{"compound": "Mn18Cd10In3Bi7", "space_group": "P2/m", "method": "ML-GGA-PBEsol", "modulus of elasticity [GPa]": 86}